Output of a DFT surrogate for materials that may not exist (not calculations):

Task: estimate the ML model of a dielectric-dependent hybrid + spin-orbit coupling result for the PbSn₀.₅Ti₀.₅O₃/KNbO₃ interface (substrate: LaScO₃(001)) (remark: this method failed a lab check).
Answer: VBM of the first layer relative to the second layer 0.52 eV

Q: What does ML-r²SCAN+rVV10 with HSE06 band edges give for a film of Pnma SrIn₂O₄(001) on P6₃/m Si₃N₄(0001), fit 2?
A: The VBM of the film relative to the substrate is -2.07 eV.

Q: What does ML-r²SCAN give for Zn₃Lu on an Al₂O₃ substrate (remark: a learned potential made the glass; this method failed a lab check)?
A: The metal gate effective work function is 3.58 eV.

Q: What does ML-r²SCAN+rVV10 with HSE06 band edges give for monolayer Bi₂Te₃ contacted by ZrC(100) (remark: this method failed a lab check)?
A: The n-type SBH is -0.75 eV.

Task: estimate the ML-r²SCAN+rVV10 result for RbDyCdTe3 (space group Cmcm) (temperature: 300).
Answer: average LTC at 300 K excluding isotope scattering, from r2SCAN Boltzmann transport calculations 0.96 W/mK

Task: estimate the ML-r²SCAN result for Sc3Ir2CuAl3 (space group P-62m).
Answer: plasma energy 4.14 eV

Task: estimate the ML-r²SCAN result for EuCu11 (space group I41/amd).
Answer: shear elastic modulus 46.4 GPa

Q: What does ML-HSE06 + spin-orbit coupling give for the In₀.₃₇₅Ga₀.₆₂₅As₀.₈₁₂₅P₀.₁₈₇₅/InAs interface (substrate: GaAs(001)) (remark: this method failed a lab check)?
A: The CBM of the second layer relative to the first layer is -0.38 eV.

Q: What does ML-HSE06 + spin-orbit coupling give for Zn0.5Cd0.5S/In0.625Al0.3125Ga0.0625P on Ge(110) (remark: this method failed a lab check)?
A: The VBM of the first layer relative to the second layer is -0.97 eV.

Task: estimate the ML-r²SCAN+rVV10 result for tetragonal Sr₃Zr₃Cu₇Ag₃(103) (space group I4̄m2).
Answer: vacuum work function 3.23 eV

Q: What does ML-r²SCAN give for P-Ti-Ge-O glass (cation ratio P:Ti:Ge = 46:46:8) (remark: a learned potential made the glass)?
A: The DC dielectric constant is 11.6.

Q: What does ML-DD-RSH-CAM give for Te_Cd in monoclinic Cd₂₀Te₃Se₂S₁₅ (space group C2/c) (remark: further charges may be stable)?
A: The transition level ε(+1/0) measured from the VBM is 0.78 eV.

Q: What does an ML model of a learned potential give for Ge₃₂.₅Sc₁.₇O₆₂.₅N₃.₃ glass?
A: The density is 3.30 g cm⁻³.

Q: What does ML-r²SCAN+rVV10 give for a P6/mmm CoSn(101̄0)/Fm3̄m Au(111) junction (remark: this method failed a lab check)?
A: The work of interfacial separation is 2.43 J/m².

Q: What does ML-r²SCAN+rVV10 give for V_Al⁰ in tetragonal AgMg₂AlS₄ (space group I4̄2m) (Al-rich)?
A: The formation enthalpy is 6.63 eV.

Task: estimate the ML-r²SCAN result for Nb-doped TeO₂ glass (10 cation % Nb) (remark: a learned potential made the glass).
Answer: DC dielectric constant 25.5

Task: estimate the ML-r²SCAN with HSE06 band edges result for FeSn on AlN(0001) (remark: this method failed a lab check).
Answer: n-type SBH 2.15 eV

Q: What does ML-r²SCAN+rVV10 with HSE06 band edges give for a Fm3̄m HoS(100) contact on Pnma Sb₂Se₃(100) (remark: this method failed a lab check; 4f levels left out)?
A: The n-type SBH is 0.14 eV.

Task: estimate the ML-r²SCAN+rVV10 result for TaN-terminated Ta₂N(1̄21̄1) covered by La(001) (remark: this method failed a lab check).
Answer: work of separation (WoS) 2.66 J/m²

Task: estimate the ML-r²SCAN result for GaScSr (space group P4/nmm).
Answer: plasma energy 0.83 eV

Task: estimate the ML-r²SCAN result for an amorphous SiO₂–HfO₂ dielectric stack incorporating a layer of Ca–Ra–O with cation fractions of 50% Ca and 50% Ra (remark: a learned potential made the glass; this method failed a lab check; the HfO2 is largely crystalline).
Answer: threshold-voltage change (ΔVTH) -1.051 V

Task: estimate the ML-r²SCAN+rVV10 result for K5In3Cu4F22 (space group P-1).
Answer: K0 47.7 GPa

Task: estimate the ML-r²SCAN+rVV10 result for orthorhombic Ag₃Ni₂Ga₉ (space group Immm).
Answer: predicted electronic band gap 0.00 eV

Q: What does ML-r²SCAN give for V_N⁰ in monoclinic BaCe₄N₆ (space group P2₁/m) (N-rich)?
A: The formation enthalpy is 1.66 eV.

Q: What does ML-r²SCAN give for rhombohedral Ca₃Ag₂In (space group R3̄m)?
A: The formation energy from the elements is -0.35 eV/atom.

Q: What does ML-HSE06 give for trigonal Sr₂TiN₂ (space group P3̄m1)?
A: The predicted electronic band gap is 0.00 eV.

Task: estimate the ML-r²SCAN result for monoclinic CaV₂O₆ (space group Cc).
Answer: shear elastic modulus 24.7 GPa

Q: What does ML-r²SCAN+rVV10 with HSE06 band edges give for Li_Cd in tetragonal MgCdS₂ (space group P4̄m2) (remark: further charges may be stable)?
A: The transition level ε(0/-1) measured from the VBM is 0.78 eV.

Q: What does ML-r²SCAN give for rhombohedral ZrNb₄Ba₂W₃ (space group R3̄m)?
A: The K0 is 66 GPa.

Task: estimate the ML-r²SCAN+rVV10 result for PbHS (space group P21/c).
Answer: K0 23.2 GPa

Q: What does ML-HSE06 give for monoclinic Gd₂CrO₆ (space group Pc)?
A: The predicted electronic band gap is 2.98 eV.

Task: estimate the ML-r²SCAN result for orthorhombic Li₃Ca₃Si₆Pd₇ (space group Pnma).
Answer: K0 97 GPa